Surrogate-model predictions

Within surrogate r²SCAN+rVV10, P-31m SrSb2O6(10-12)/F-43m ZnS(110) is found to have a work of separation of 0.85 J/m².